Task: estimate the ML-DFT (r2SCAN) result for trigonal YPtSbO₆ [No. 163].
Answer: effective mass of electrons 3 m0

Q: What does ML-HSE06 + spin-orbit coupling give for In₀.₂₅Ga₀.₇₅Sb/ZnSe on a (001) GaSb substrate (remark: this method failed a lab check)?
A: The VBM of In₀.₂₅Ga₀.₇₅Sb relative to ZnSe is 1.3 eV.

Q: What does ML-DFT (r2SCAN) give for monoclinic Zn₃Si₂O₇ [No. 4]?
A: The effective mass of holes is 5 m0.

Q: What does ML-DFT (r2SCAN) give for a neutral Sc vacancy in Sc6IrAl5 [Cmmm] (Sc-rich)?
A: The energy of formation is 1.4 eV.

Q: What does an ML model of the study of adsorption in HSE06 (starting from r²SCAN+rVV10's structures) give for the (11-23) surface of Ba2V11Se8S [R3m]?
A: The adsorption energy E_ads of S at the HSE06 level is -1.9 eV.

Q: What does ML-hybrid DFT (HSE06) give for trigonal Tb₁₂Nd₂Y₄O₂₇ [No. 164]?
A: The electronic contribution to the dielectric constant is 3.7.

Q: What does ML-GW (G₀W₀@r²SCAN) give for monoclinic Ta₃AgPo₂GeO₁₄ [No. 15]?
A: The estimated bandgap is 4.1 eV.

Task: estimate the ML-r²SCAN with HSE06's shift result for amorphous As91La9 oxynitride with 48% N (remark: a learned potential made the glass; this method failed a lab check).
Answer: estimated Tauc gap 3.2 eV